Machine-learning estimates, not calculations

Compound	Symmetry	Case	Functional	Remark	Result
orthorhombic HfO₂	#29	V(O)-W(Hf) pair	ML-predicted HSE06	shallow levels aren't counted	(2−/3−) triple acceptor level above the valence band 5.03 eV
alpha-Al₂O₃	-	Se(O)-Re(Al) pair	ML-estimated HSE06	shallow levels aren't counted	(1+/0) donor level above the valence band 4.64 eV